# Machine-learning estimates for known or invented materials (not calculations)

| Compound | Symmetry | Theory | Largest sphere-integrated spin magnetisation [μ_B] |
|---|---|---|---|
| rhombohedral CrTi3As8 | R-3m | ML-r2SCAN+rVV10 | 2.71 |
| tetragonal YMnCoSi2 | I-4m2 | ML-r2SCAN meta-GGA | 3.01 |
| monoclinic Ca2Mn2O2SeS | Cm | ML-r2SCAN meta-GGA | 3.85 |
| trigonal Li3GdAs2 | P-3m1 | ML-r2SCAN meta-GGA | 7.12 |